Ca3Hf2SnN6 [C2/m] was studied in ML-r²SCAN + spin-orbit coupling, where its conduction spin splitting equals 0.0 meV.